Estimates, from a fitted model

For each compound: ML-estimated band gap [eV]; ML-estimated average volume per atom [Å³/atom]; ML-estimated bulk modulus B [GPa]; ML-estimated ε_0; ML-estimated electronic dielectric constant
Bi13S17Pt3: 0.48, 24.8, 46.9, 55, 16
ZnO₀.₈₃S₀.₁₇: 2.89, 13.24, 122, 8.6, 4.0
LaScFe₃S₆: 0.60, 19.10, 75, 23.5, 10
Cs9Ba6C8O24F5: 5.83, 18.59, 38.0, 8.4, 2.6
AgS₁.₉₅Se₀.₀₅: 1.89, 20.7, 39.6, 10.4, 6.9
monoclinic C₇H₁.₆Y₂.₄Se (P2₁/c): 2.16, 13.30, 57, 9.3, 5.2
AuN₂SeS₂Cl₅: 2.28, 24.2, 10.9, 6.1, 4.2
cubic Nd₃Sb₄.₉Bi₀.₁O₁₂ (I-43m): 3.10, 16.89, 64, 15.0, 4.3
Ba₂Er₀.₈₅Gd₀.₁₅SbO₆: 4.36, 14.90, 149, 19.3, 4.0
CdSiAg2Te4: 1.43, 30.3, 42.0, 10.6, 8
Cd0.94Ca0.06F2 (Fm-3m): 6.94, 13.19, 98, 8.3, 2.4
Pb₀.₃₄Ge₀.₀₆Ca₀.₃Sr₀.₃MoO₄: 3.46, 14.08, 74, 14.2, 4.2
CrO₄: 1.80, 15.02, 13.6, 4.95, 3.9
In₀.₈Ga₀.₂N: 1.26, 14.51, 139, 12.1, 6.5
Hg₂Al₂Se₅: 1.83, 25.5, 40.1, 14.5, 7.1
LiGa₀.₉₉Al₀.₀₁Te₂: 2.18, 29.1, 31.0, 9.3, 6.5
Cu₀.₅₅Ga₀.₆Ge₀.₄S₂: 2.46, 20.0, 58, 9.4, 6.3
Ag₇AsO₆: 1.46, 14.78, 79, 10.5, 5.3
Rb₁.₉₂K₀.₀₈Mn₂S₃O₁₂: 5.69, 14.19, 40.9, 7.1, 2.6
KNaMnSe2: 2.42, 27.0, 24.7, 9.8, 4.3
HAl₀.₃₄Te₁.₆₆O₆: 3.26, 11.56, 74, 10.3, 3.6
monoclinic Cs₃Cr₂AsS₁₁ (Cc): 1.56, 28.3, 15.9, 7.7, 4.6
monoclinic CsNbS₆ (P2₁/c): 1.91, 26.1, 17.5, 8.1, 5.1
Ta6PSb3Se25: 1.12, 26.4, 25.5, 21.2, 10